Surrogate-model predictions

Formula  Theory  Remark  Result
film of orthorhombic molybdenum digermanide (001) on hexagonal dihafnium sulfide (10-12)  surrogate r2SCAN+rVV10  -  ideal work of separation (W_sep) 3.97 J/m^2
film of orthorhombic Ir2Si(100) on L12-ordered CuAu3(100)  surrogate r2SCAN+rVV10  -  ideal work of separation (W_sep) 3.64 J/m^2
gold(111)/zirconium silicate (101) (zircon structure)  surrogate r2SCAN+rVV10  this method failed a lab check: a work of adhesion's change between two substrates  separation work 0.9 J/m^2
film of monoclinic Nb6C5(11-1) on rhombohedral lanthanum aluminate (0001)  surrogate r2SCAN+rVV10  this method failed a lab check: work of separation  ideal work of separation (W_sep) 1.63 J/m^2